Estimated by a model fitted to DFT

We ran ML-HSE06 on the Li_Al–V_Al center in AlN (remark: shallow levels aren't counted) and found that its (-3/-4) CTL above the VBM is 3.18 eV.